# ML estimates for known or invented materials (not first-principles results)

At the ML-HSE06+D3 level, a neutral Se vacancy in Pb3Bi2Se6 (R-3m) (Se-rich) shows a defect formation energy of 2.09 eV. According to ML-r2SCAN, a neutral N monovacancy (V_N) in monoclinic CoLi2N (P2_1/c, no. 14) (N-rich) has a defect formation energy of 2.97 eV. According to ML-r2SCAN, a neutral Zr monovacancy (V_Zr) in orthorhombic Ge5Zr6 (Ibam, no. 72) (Zr-rich) has a defect formation energy of 2.30 eV. At the ML-r2SCAN level, a neutral O monovacancy (V_O) in monoclinic Na3NpO6Sr2 (C2/m, no. 12) (O-rich) shows a defect formation energy of 5.49 eV. According to ML-r2SCAN, a neutral O monovacancy (v_O) in rhombohedral GeO2V (R-3m, no. 166) (O-rich) has a defect formation energy of 4.36 eV. According to ML-r2SCAN, a neutral O monovacancy (V_O) in trigonal Fe2O6Sr (P-31m, no. 162) (O-rich) has a defect formation energy of 1.48 eV. According to ML-r2SCAN, a neutral Na monovacancy (V_Na) in monoclinic GeHfLiNaO5 (P2_1, no. 4) (Na-rich) has a defect formation energy of 4.92 eV. At the ML-r2SCAN level, a neutral O monovacancy (V_O) in triclinic B2Ca4O12PaTa (P-1, no. 2) (O-rich) shows a defect formation energy of 6.20 eV. According to ML-r2SCAN, a neutral Mg monovacancy (V_Mg) in orthorhombic Ba2MgSr5 (Pbam, no. 55) (Mg-rich) has a defect formation energy of 0.40 eV. According to ML-r2SCAN, a neutral Bi monovacancy (V_Bi) in tetragonal Bi6SnSr (P4/mmm, no. 123) (Bi-rich) has a defect formation energy of 0.15 eV. According to ML-r2SCAN, a neutral O monovacancy (V_O) in monoclinic CaGeO3 (C2/c, no. 15) (O-rich) has a defect formation energy of 3.28 eV. At the ML-r2SCAN level, a neutral B monovacancy (V_B) in tetragonal B2CNi2Y (I4/mmm, no. 139) (B-rich) shows a defect formation energy of 2.07 eV. At the ML-r2SCAN level, a neutral Ti monovacancy (V_Ti) in tetragonal Ni4Ti5 (I4/mmm, no. 139) (Ti-rich) shows a defect formation energy of 1.81 eV. At the ML-r²SCAN+rVV10 level, a neutral Mg monovacancy (V_Mg) in tetragonal CdMgSe2 (I-42d, no. 122) (Mg-rich) shows a defect formation energy of 5.53 eV. At the ML-r2SCAN level, a neutral N monovacancy (V_N) in wurtzite-derived N3PZn2 (N-rich) shows a defect formation energy of 3.68 eV. At the ML-PBEsol level, a neutral Pd vacancy in Hf8Ag4Pd3Sn (Cmm2) (Pd-rich) shows a defect formation energy of 2.72 eV. According to ML-r²SCAN+rVV10, a neutral Se monovacancy (V_Se) in orthorhombic AgPtSe4 (Imma, no. 74) (Se-rich) has a defect formation energy of 1.10 eV. At the ML-r2SCAN level, a neutral Rb monovacancy (V_Rb) in rhombohedral Ag3K2P2Rb (R-3m, no. 166) (Rb-rich) shows a defect formation energy of 2.34 eV. At the ML-r2SCAN level, a neutral O monovacancy (V_O) in tetragonal AlNd3O6 (I4/mmm, no. 139) (O-rich) shows a defect formation energy of 6.32 eV. At the ML-r2SCAN level, a neutral O monovacancy (V_O) in rhombohedral Cu8O24TaZr7 (R3, no. 146) (O-rich) shows a defect formation energy of 2.97 eV. According to ML-r²SCAN+rVV10, a neutral Ge monovacancy (V_Ge) in monoclinic GeLa3Te2 (C2/c, no. 15) (Ge-rich) has a defect formation energy of 3.18 eV. At the ML-r2SCAN level, a neutral Se monovacancy (V_Se) in orthorhombic Ni3Se8Ta2 (Pbam, no. 55) (Se-rich) shows a defect formation energy of 2.16 eV. According to ML-r2SCAN, a neutral Cu monovacancy (V_Cu) in monoclinic CuKPdSe5 (P2_1/m, no. 11) (Cu-rich) has a defect formation energy of 0.84 eV. According to ML-r2SCAN, a neutral N monovacancy (V_N) in rhombohedral Al2Ba5N3 (R-3m, no. 166) (N-rich) has a defect formation energy of 1.50 eV.